formula  space group  case  method  remark  result
tetragonal La2Cu2O2TeS  P4mm  Zr_La center  ML-HSE06 hybrid DFT  further charges may be stable  transition level above valence band (+1/0) 1.60 eV
trigonal Rh2SiC  P-3m1  -  ML-r2SCAN meta-GGA  -  estimated band gap 0.00 eV
tetragonal Mn5Ir3Pd4  P4/mmm  -  ML-r2SCAN meta-GGA  -  estimated band gap 0.00 eV
trigonal Zr2N2O  P-3m1  N_O–O_N double antisite, charge: 0  ML-r2SCAN meta-GGA  -  energy to exchange two nearby atoms 0.24 eV
GeP15  P-1  -  ML-r2SCAN+rVV10  -  shear modulus 17.9 GPa
(110) monoclinic Ca2IrGa2 surface  C2/m  -  ML-r2SCAN meta-GGA  -  surface energy 0.86 J/m2
monoclinic rubidium hexabromoplatinate (Rb2PtBr6)  C2/m  -  ML-r2SCAN and r2SCAN+rVV10  -  static dielectric constant 6.31
Pd(SO3)2  P21/c  O vacancy  ML-r2SCAN+rVV10 with HSE06 band edges  further charges may be stable  transition level above valence band (0/-1) 2.39 eV
a-SiMgON (28.5 at.% Si, 13.4 at.% Mg, 33.1 at.% O and 25 at.% N)  -  -  ML-r2SCAN+rVV10  a learned potential made the glass  Young's modulus 146 GPa
tetragonal ordered Zn0.25Cd0.75H2  I41/a  -  ML-r2SCAN+rVV10  -  mean electron effective mass 0.37 m_e
orthorhombic Co4GeB  Pnma  -  ML-r2SCAN meta-GGA  -  shear modulus 80 GPa
tetragonal Ca2OTe  P4/nmm  -  ML-r2SCAN meta-GGA  -  electronic permittivity by r2SCAN 5.10
ZrO2-terminated barium zirconate (001) (cubic perovskite type)/titanium aluminide (101) interface  -  -  ML-r2SCAN+rVV10 with HSE06 band edges  -  electron barrier 0.91 eV
trigonal CaCd7O8  P3m1  Cd_i center  ML-HSE06 hybrid DFT  further charges may be stable  transition level above valence band (+1/0) 1.54 eV
Nb  Im-3m  dilute Si solute  ML-r2SCAN meta-GGA  -  heat of solution from its element -1.10 eV
a-Se-Te-Ge-Si (32 at.% Te, 22 at.% Ge and 11 at.% Si, balance Se)  -  -  ML-r2SCAN+D3  a learned potential made the glass  formation energy -0.10 eV/atom
orthorhombic BaCl2·H2O  Pnma  -  ML-r2SCAN meta-GGA  -  formation energy -2.01 eV/atom
orthorhombic Sr3Ag3Au2  Cmcm  -  ML-r2SCAN meta-GGA  -  estimated band gap 0.00 eV
amorphous lanthanum hafnium zinc oxide (La0.51Hf0.32Zn0.17O1.575)  -  -  ML-r2SCAN+rVV10  a learned potential made the glass  formation energy -3.47 eV/atom
Fm-3m calcium oxide (100) with a P63/mmc magnesium(10-10) overlayer  -  -  ML-r2SCAN+rVV10 with HSE06 band edges  this method failed a lab check  electron barrier 1.40 eV
Cr9W4S  P63/mmc  neutral S vacancy, S-rich  ML-r2SCAN meta-GGA  -  formation energy 3.04 eV
tetragonal ordered Si2.5Ge2.5Sb3  P-4m2  -  ML-DFT-LDA  -  bulk modulus 50.7 GPa
F impurity in Al at T = 850 K  -  -  ML-r2SCAN meta-GGA  -  free energy of segregation to grain boundaries -0.72 eV
InAl7As8  F-43m  (110) surface, from the bulk band edges  ML-r2SCAN+rVV10  -  ionization energy 5.54 eV
(171) orthorhombic Hf2NiGe4 surface  Cmcm  -  ML-DFT-LDA  -  surface energy 1.60 J/m2
monoclinic K2SrMgCl6  P21/c  -  ML-r2SCAN+rVV10  -  hole mass 8.9 m_e
orthorhombic TlNiUS3  Cmcm  -  ML-r2SCAN meta-GGA  -  mean linear thermal expansion at 300 K 18.0 ppm/K
Co5VRh6  Cmmm  -  ML-r2SCAN meta-GGA  -  plasma frequency 4.54 eV
Pca21 zirconia(100)/P2/c scandium niobate (010) heterojunction  -  -  ML-r2SCAN+rVV10 with HSE06 band edges  -  valence offset (film less substrate) 0.24 eV
monoclinic La6C2N  P2/m  -  ML-r2SCAN+rVV10  -  shear modulus 12.9 GPa
largely disordered LuTi/a-ZrO2  -  -  ML-r2SCAN meta-GGA  a learned potential made the glass; this method failed a lab check  effective work function 3.51 eV
monoclinic Mn3Ni4Pd8  P21  -  ML-DFT (PBEsol)  -  phonon-limited resistivity at 300 K 11.5 μΩ cm